{"compound": "glassy SiO₂-Al₂O₃-La₂O₃-B₂O₃ (molar ratio 70.1:18.2:7.8:3.9)", "method": "ML-r2SCAN with HSE06's shift", "remark": "a learned potential made the glass; this method failed a lab check", "predicted Tauc-plot optical bandgap [eV]": 6.7}
{"compound": "IrGe₂", "space_group": "P2₁/c", "system": "(001) slab", "method": "ML-r2SCAN meta-GGA", "γ_surf [J m-2]": 1.4}
{"compound": "Pb (111)/LaAlO₃ (101̄0)", "method": "ML-r2SCAN+rVV10 with HSE06 band edges", "electron Schottky barrier [eV]": 1.6}
{"compound": "YPd3 on Cd2SeTe(001)", "method": "ML-r2SCAN with HSE06 band edges", "remark": "this method failed a lab check", "electron Schottky barrier [eV]": -0.1}
{"compound": "glassy Se₃₅Ga₃₁Te₁₈Sb₁₆", "method": "an ML model of a learned potential", "density [g/cm³]": 5.1}
{"compound": "amorphous Bi41H27C19N13 at 2.240 g/cm³", "method": "ML-r2SCAN meta-GGA", "remark": "a learned potential made the glass", "zero-frequency dielectric constant": 21}
{"compound": "Ca₂NiSn₂", "space_group": "P4/mbm", "method": "ML-r2SCAN meta-GGA", "formation energy per atom [eV/atom]": -0.5}
{"compound": "Cr₂Pd₃Zn", "space_group": "Cmmm", "method": "ML-r2SCAN meta-GGA", "plasma energy [eV]": 2.7}
{"compound": "NaAgZnF₄", "space_group": "Imma", "method": "ML-r2SCAN meta-GGA", "CBM effective mass [m_e]": 0.5}
{"compound": "junction between β-Al₀.₇₅Ga₁.₂₅O₃ and β-Al₁.₅In₀.₅O₃, pseudomorphic on β-Ga₂O₃(001)", "method": "an ML model of a dielectric-dependent hybrid+SOC", "remark": "this method failed a lab check", "electron barrier from β-Al₀.₇₅Ga₁.₂₅O₃ into β-Al₁.₅In₀.₅O₃ [eV]": 0.2}
{"compound": "Mg₂AlO₂N", "space_group": "Cmc2₁", "system": "temperature: 300", "method": "ML-r2SCAN meta-GGA", "average lattice thermal conductivity κL at 300 K without isotope scattering (Boltzmann transport equation, r2SCAN) [W/m·K]": 44}
{"compound": "Sr3Fe2O4F2", "space_group": "C2/c", "system": "at 300 K", "method": "ML-r2SCAN meta-GGA", "kL (no isotope scattering) [W/m·K]": 2.6}
{"compound": "RbAu (110) (Pm3̄m)/CdSe (101̄0) (P6₃mc) stack", "method": "ML-r2SCAN+rVV10 with HSE06 band edges", "hole barrier from RbAu into CdSe [eV]": 1.2}
{"compound": "monolayer MoSSe (S side down) on Pb(111)", "method": "ML-r2SCAN+rVV10 with HSE06 band edges", "remark": "this method failed a lab check", "electron Schottky barrier [eV]": 0.2}
{"compound": "junction between β-Al₀.₇₅In₀.₂₅GaO₃ and β-Al₀.₅In₀.₂₅Ga₁.₂₅O₃, pseudomorphic on β-Al₀.₇₅Ga₁.₂₅O₃(010)", "method": "an ML model of a dielectric-dependent hybrid+SOC", "remark": "this method failed a lab check", "hole barrier from β-Al₀.₇₅In₀.₂₅GaO₃ into β-Al₀.₅In₀.₂₅Ga₁.₂₅O₃ [eV]": -0.1}
{"compound": "junction between AlAs and Al₀.₀₆₂₅Ga₀.₉₃₇₅As₀.₄₃₇₅Sb₀.₅₆₂₅, pseudomorphic on InP(001)", "method": "ML-HSE06+SOC", "remark": "this method failed a lab check", "hole barrier from AlAs into Al₀.₀₆₂₅Ga₀.₉₃₇₅As₀.₄₃₇₅Sb₀.₅₆₂₅ [eV]": -0.9}
{"compound": "junction between CaZr₀.₅Ge₀.₅O₃ and KNbO₃, pseudomorphic on LaScO₃(001)", "method": "an ML model of a dielectric-dependent hybrid+SOC", "remark": "this method failed a lab check", "electron barrier from CaZr₀.₅Ge₀.₅O₃ into KNbO₃ [eV]": -2.8}
{"compound": "Sb (011̄2) contact to ML MoS₂", "method": "ML-r2SCAN+rVV10 with HSE06 band edges", "remark": "this method failed a lab check", "electron Schottky barrier [eV]": 0.3}
{"compound": "SrCaSn (101) (Pnma) covered by AlF₃ (011̄2) (R3̄c)", "method": "ML-r2SCAN+rVV10", "remark": "this method failed a lab check", "separation work [J m-2]": 1.1}
{"compound": "PtCu₅Al₂", "space_group": "P4̄m2", "system": "(111) slab", "method": "ML-r2SCAN meta-GGA", "workfunction [eV]": 4.6}
{"compound": "Ca4BeO5", "space_group": "R-3m", "system": "temperature: 300", "method": "ML-r2SCAN meta-GGA", "average lattice thermal conductivity κL at 300 K without isotope scattering (Boltzmann transport equation, r2SCAN) [W/m·K]": 5}
{"compound": "TaNbIr₈", "space_group": "Amm2", "system": "(011) slab", "method": "ML-RPBE", "Ead of S using RPBE [eV]": -2.4}
{"compound": "Mg2Ti9Ag", "space_group": "Pmmn", "method": "ML-r2SCAN meta-GGA", "predicted bandgap [eV]": 0.0}
{"compound": "Ag2Zn3O4", "space_group": "P1", "method": "ML-r2SCAN meta-GGA", "predicted bandgap [eV]": 0.2}
{"compound": "Ga2Sb7Ru3RhAu3", "space_group": "P-6m2", "method": "ML-r2SCAN+rVV10", "shear modulus of elasticity [GPa]": 43}
{"compound": "glassy Si₀.₇₅Ca₀.₂₅O₀.₆N₀.₇₇", "method": "ML-r2SCAN+rVV10", "remark": "a learned potential made the glass", "Young modulus [GPa]": 134}
{"compound": "La₃Ir₂Ga₂", "space_group": "Pbcm", "method": "ML-r2SCAN meta-GGA", "formation energy per atom [eV/atom]": -0.8}
{"compound": "Y₆ScMg₂₂", "space_group": "R3m", "method": "ML-r2SCAN meta-GGA", "shear modulus of elasticity [GPa]": 24}
{"compound": "amorphous Si47Hf34P19 oxide", "method": "ML-r2SCAN+rVV10", "remark": "a learned potential made the glass", "formation energy per atom [eV/atom]": -3.1}
{"compound": "Sr2MnPd3Sn4", "space_group": "P4/mmm", "method": "ML-r2SCAN meta-GGA", "K0 [GPa]": 73}
{"compound": "sulfur monoxide", "space_group": "Pc", "method": "ML-r2SCAN+rVV10", "direction-averaged coefficient of linear thermal expansion (CLTE) at 300 K [10⁻⁶/K]": 25}
{"compound": "PbZrO3", "space_group": "P21/m", "method": "ML-r2SCAN+rVV10", "K0 [GPa]": 66}